amorphous Al55Bi25Sc20 oxide by ML-r²SCAN with HSE06's shift (remark: a learned potential made the glass; this method failed a lab check) => estimated Tauc gap energy ET 4.08 eV
amorphous Ba52Zr48 oxide by ML-r²SCAN with HSE06's shift (remark: a learned potential made the glass; this method failed a lab check) => estimated Tauc gap energy ET 5.06 eV
amorphous Sb41Te44Ag15 by ML-r²SCAN with HSE06's shift (remark: a learned potential made the glass; this method failed a lab check) => estimated Tauc gap energy ET 0.42 eV
non-crystalline Si0.66Al0.34O1.38N0.3 by ML-r²SCAN with HSE06's shift (remark: a learned potential made the glass; this method failed a lab check) => estimated Tauc gap energy ET 5.87 eV